Estimated by a model fitted to DFT

When Fm-3m ZrC(100) on Pnma Ni2Si(100) is calculated with ML-predicted r²SCAN+rVV10, the work of interfacial separation is 3.23 J m⁻². We ran ML-predicted r²SCAN+rVV10 on I41md TaP(001) on P63/mmc Er(10-11) and found that its work of interfacial separation is 3.91 J m⁻². We ran ML-predicted r²SCAN+rVV10 on Cu3Au(110) on top of Na(110) and found that its work of interfacial separation is 1.62 J m⁻². When SrO(100) on top of AlNbO4(20-1) is calculated with ML-predicted r²SCAN+rVV10, the work of interfacial separation is 1.24 J m⁻².